# Estimates from a network trained on simulations for known or invented materials

At the ML-hybrid DFT (HSE06) level, Ag₄CdGeSnTe₇ (P3̄) shows a net magnetic moment of 0.000 μB/atom. According to ML-DFT (r2SCAN), V3CP (Cmcm) has a net magnetic moment of 0.000 μB/atom.